Estimated by a model fitted to DFT

Within ML-predicted hybrid DFT (HSE06), the rhenium-tellurium pair (Re(Hf)–Te(O)) in hafnium oxide in Pca21, no. 29 (remark: shallow levels aren't counted) is found to have a (2−/3−) thermodynamic transition level above the valence band edge of 5.18 eV. The rhenium-hafnium pair (Re(Zr)–Hf(i)) in ordered Hf0.5Zr0.5O2 in Pc, no. 7 (long-range-ordered alloy) was studied in estimated hybrid DFT (HSE06) (remark: shallow levels aren't counted), where its (4+/3+) thermodynamic transition level above the valence band edge equals 3.36 eV. The lithium-strontium pair (Li(Zr)–Sr(Zr)) in monoclinic zirconia in P21/c, no. 14 was studied in surrogate hybrid DFT (HSE06) (remark: shallow levels aren't counted), where its (1−/3−) thermodynamic transition level above the valence band edge equals 1.66 eV. The sulfur-sodium pair (S(O)–Na(i)) in beta-gallium oxide in C2/m, no. 12 was studied in surrogate hybrid DFT (HSE06) (remark: shallow levels aren't counted), where its (5+/3+) thermodynamic transition level above the valence band edge equals 0.88 eV. The fluorine-potassium pair (F(N)–K(Si)) in sinoite (disilicon dinitride oxide) was studied in surrogate hybrid DFT (HSE06) (remark: shallow levels aren't counted), where its (2−/3−) thermodynamic transition level above the valence band edge equals 4.73 eV. Within surrogate hybrid DFT (HSE06), the fluorine-sulfur pair (F(N)–S(N)) in wurtzite gallium nitride in P63mc, no. 186 (remark: shallow levels aren't counted) is found to have a (3+/1+) thermodynamic transition level above the valence band edge of 1.94 eV. Within ML-hybrid DFT (HSE06), the rhenium-copper pair (Re(Si)–Cu(i)) in quartz (silica) in P3221, no. 154 (remark: shallow levels aren't counted) is found to have a (0/1−) thermodynamic transition level above the valence band edge of 6.31 eV. Within ML-hybrid DFT (HSE06), the barium-manganese pair (Ba(In)–Mn(i)) in cubic indium oxide (remark: shallow levels aren't counted) is found to have a (1+/0) thermodynamic transition level above the valence band edge of 2.39 eV.